Approximate values from a learned model for possibly hypothetical materials (not first-principles results)

With ML-r2SCAN+rVV10 with HSE06 band edges, we obtain for Cu replacing Mg in MgCdZn₂Se₄ (I-42m) (defect formation energy minimized over growth conditions) (remark: further charges may be stable) a defect formation enthalpy with the Fermi energy at midgap of 0.30 eV. Calculations on NaMg₃Ta₃N (Pmn2₁) with ML-DFT-PBEsol yield a modulus of rigidity (G) of 37.4 GPa. With ML-DFT-r2SCAN, we obtain for Zn₁₈Ga₂Cu₆Au₇ (P-1) a modulus of rigidity (G) of 33.0 GPa. With ML-DFT-r2SCAN, we obtain for Mn in dilute solid solution in fcc Pd an E_sol relative to the pure solute element of -1.64 eV.